Surrogate-model predictions

crystal & symmetry & case & functional & remark & result \\
\hline
polar orthorhombic HfO2 & - & Be_i-Fe_i complex & ML-predicted HSE06 & shallow levels aren't counted & ε(+6/+5) − E_V 0.81 eV \\
4H-SiC & - & Au in place of one Si atom next to Cl in place of one C atom & ML-estimated HSE06 & - & charge-conserving binding energy for Au_Si(-2) + Cl_C(0) → Au_Si–Cl_C(-2) 3.45 eV \\
beta-Si3N4 & P63/m & Ti occupying one Si site with one Ga atom in place of a host Si atom as its nearest neighbour & estimated HSE06 & shallow levels aren't counted & 0/-1 level, VBM-referenced 0.55 eV \\
wurtzite AlN & P63mc & Mg substituting for Al with a single Sc atom replacing Al as its nearest neighbour & ML-estimated HSE06 & - & binding energy for Mg_Al(0) + Sc_Al(0) → Mg_Al–Sc_Al(0) 0.04 eV \\
alpha-Al2O3 & R-3c & nearest-neighbour pair of P at a site normally held by O and a single Ni interstitial & ML-predicted HSE06 & - & energy gain upon P_O(0) + Ni_i(+2) → P_O–Ni_i(+2) 1.3 eV \\
GaN & P63mc & interstitial P atom, q = +5, wurtzite & surrogate r2SCAN & - & migration enthalpy 2.35 eV \\
zinc-blende GaSb & F-43m & Si_Ga substitutional defect with the Ag-on-Ga substitution as its nearest neighbour & surrogate HSE06 & shallow levels aren't counted & energy of the 0/-1 transition above the valence band top 0.12 eV \\
silicon & - & iron atom at an interstitial site beside selenium substituting for silicon & surrogate HSE06 & - & binding energy of the pair in charge state +1 0.43 eV \\
InGaZnO4 & - & interstitial Co atoms with charge 0, ordered crystalline & ML-r2SCAN & - & migration barrier 0.36 eV \\
β-Ga2O3 & C2/m & Be on Ga's site next to interstitial Be & surrogate HSE06 & shallow levels aren't counted & transition level below conduction band (+2/+1) 4.09 eV \\
HfZrO4 & Pc & one Cr atom in an interstitial position directly beside substitutional Y on the Hf site, an ordered alloy & surrogate HSE06 & shallow levels aren't counted & position of the -1/-2 level above the VBM 5 eV \\
monoclinic ZrO2 & - & single La atom replacing Zr immediately neighbouring C occupying one Zr site & estimated HSE06 & shallow levels aren't counted & thermodynamic -3/-5 level above the valence band 4.95 eV \\
bixbyite In2O3 & Ia-3 & first-neighbour pair formed by C on the O sublattice and Cd on the In sublattice & ML-HSE06 & - & charge-conserving binding energy for C_O(+4) + Cd_In(-1) → C_O–Cd_In(+3) 2.31 eV \\
Si2N2O & Cmc21 & +3 state of Ru on interstitial sites, orthorhombic & surrogate r2SCAN & - & hopping barrier for long-range diffusion 0.98 eV \\
cubic BN & - & Mg_B-C_i pair & ML-predicted HSE06 & - & defect-pair binding energy for Mg_B(-1) + C_i(-2) → Mg_B–C_i(-3) -0.07 eV \\
ZnO & - & substitutional Mn on the Zn sublattice diffusing with a Zn vacancy in the -2 charge state, wurtzite & ML-estimated r2SCAN & - & hopping barrier for long-range diffusion 1.07 eV \\